Rough figures, taken from calculations and perturbed at random

wurtzite GaN in P63mc, In on Ga's site next to interstitial Ga / approximate hybrid DFT (HSE06) / Eb (In_Ga (q = 0) + Ga_i (q = +3) -> (In_Ga-Ga_i) (q = +3), energy released on pairing) 0.19 eV
zinc oxide, substitutional In on the Zn site complexed with substitutional Cu on the Zn site / approximate hybrid DFT (HSE06) / Eb (Cu_Zn (q = 0) + In_Zn (q = +1) -> (Cu_Zn-In_Zn) (q = +1), energy released on pairing) -0.31 eV
α-Al2O3 in R-3c, Ca on Al's site next to Y on Al's site / approximate hybrid DFT (HSE06) / transition level ε(0/-1) measured from the VBM 1.05 eV
carbon in Fd-3m, C interstitial complexed with Sn at a substitutional site / approximate hybrid DFT (HSE06) (remark: Sn_C–C_i(+1) may not be converged) / Eb (Fermi level at the valence band maximum, energy released on pairing) 1.85 eV
aluminum nitride, substitutional S on the N site complexed with substitutional C on the N site / approximate hybrid DFT (HSE06) / Eb (C_N (q = +1) + S_N (q = +1) -> (C_N-S_N) (q = +2), energy released on pairing) 0.08 eV
c-indium(III) oxide, substitutional Hf on the In site complexed with substitutional F on the O site / approximate hybrid DFT (HSE06) / Eb (neutral pair from neutral constituents, energy released on pairing) -0.44 eV
ordered Hf0.5Zr0.5O2 in Pc, interstitial Zn diffusion, ordered ferroelectric, q = +2 / approximate DFT (r2SCAN) / E_mig along [1 0 0] 1.23 eV
monoclinic hafnia, substitutional S on the O site complexed with substitutional La on the Hf site / approximate hybrid DFT (HSE06) (remark: a level of La_Hf–S_O may be missing) / transition level ε(+1/-1) measured from the VBM 2.7 eV
quartz-type germania, Ge vacancy defect complexed with substitutional Si on the Ge site / approximate hybrid DFT (HSE06) (remark: Si_Ge–v_Ge(-4) may not be converged; Si_Ge–v_Ge can rearrange into a lower defect; v_Ge(-4) may not be converged; v_Ge can rearrange into a lower defect) / Eb (Si_Ge (q = 0) + v_Ge (q = -4) -> (Si_Ge-v_Ge) (q = -4), energy released on pairing) -0.65 eV
h-BN in P63/mmc, N on B's site next to a vacancy of B / approximate hybrid DFT (HSE06) / transition level ε(+1/0) measured from the VBM 1.25 eV
BAs in F-43m, Mg migration by the vacancy mechanism, zinc-blende, on B's site, paired with a vacancy of B, charge -4 / approximate DFT (r2SCAN) (remark: The guest and the vacancy have formal charges of one sign, so they may repel, and be kept together only by the definition; The r2SCAN search in 216 sites also met a path whose top is at only about 3.3 eV; The program warned of excitonic_instability at the lowest form or on the highest hop, so an electronic state may not be the lowest; At the highest saddle the closed shell isn't the lowest electronic state; In r2SCAN a state with 2 unpaired electrons is lower at the lowest form or the saddle, and no path was calculated in it) / barrier to long-range migration in three dimensions 3.62 eV
Ta in Im-3m, Co migration by the vacancy mechanism, bcc, on Ta's site, paired with a vacancy of Ta / approximate DFT (r2SCAN) / barrier to long-range migration in three dimensions 1.34 eV
4H-silicon carbide, N interstitial defect complexed with a C interstitial / approximate hybrid DFT (HSE06) (remark: N_i can rearrange into a lower defect) / Eb (C_i (q = 0) + N_i (q = -1) -> (C_i-N_i) (q = -1), energy released on pairing) 2.91 eV
2H-molybdenum disulphide in P63/mmc, substitutional Re on the Mo site complexed with substitutional Cl on the S site / approximate hybrid DFT (HSE06) (remark: the donor level of Re_Mo is probably too deep) / Eb (neutral pair from neutral constituents, energy released on pairing) 0.27 eV
IGZO in P2/m, oxygen–gallium divacancy, atomically ordered alloy / approximate hybrid DFT (HSE06) (remark: the host may rearrange around v_Ga(0); v_Ga can rearrange into a lower defect) / Eb (Fermi level in the middle of the gap, energy released on pairing) 2.52 eV
indium phosphide, substitutional Sn on the In site complexed with substitutional N on the P site / approximate hybrid DFT (HSE06) / transition level ε(+1/0) measured from the VBM 1.3 eV